Machine-learning estimates, not calculations

When the Fm-3m CaS(100)/Cm B4C(010) interface is calculated with ML-estimated r2SCAN+rVV10, the ideal work of separation is 1.1 J/m².
When the Fm-3m HfC(100)/Fm-3m KI(100) interface is calculated with ML-estimated r2SCAN+rVV10 (remark: this method failed a lab check: work of separation), the ideal work of separation is 0.32 J/m².
When the Pmmn Cu3Ge(100)/P-31m SrSb2O6(11-20) interface is calculated with ML-estimated r2SCAN+rVV10 (remark: this method failed a lab check: work of separation), the ideal work of separation is 1.41 J/m².
We ran ML-estimated r2SCAN+rVV10 on the Si-terminated caesium chloride-type RuSi(111)–V(110) interface (remark: this method has passed no lab check, and failed one on pairs that react) and found that its ideal work of separation is 4.5 J/m².
When the P63/mmc Zr2InN(0001)/Fm-3m PbSe(111) interface is calculated with ML-estimated r2SCAN+rVV10 (remark: this method failed a lab check: work of separation), the ideal work of separation is 1.94 J/m².
We ran ML-estimated r2SCAN+rVV10 on the Cmcm LaRh(010)/I4/mcm Ni2B(101) interface and found that its ideal work of separation is 3.06 J/m².
When P213 RhSi(100) on P42/mnm ZnF2(101) is calculated with ML-estimated r2SCAN+rVV10 (remark: this method failed a lab check: work of separation), the ideal work of separation is 0.65 J/m².
We ran ML-estimated r2SCAN+rVV10 on the P63/mmc Co(10-11)/P-4m2 AlInAs2(001) [zincblende (100)] interface (remark: this method failed a lab check: work of separation) and found that its ideal work of separation is 1.75 J/m².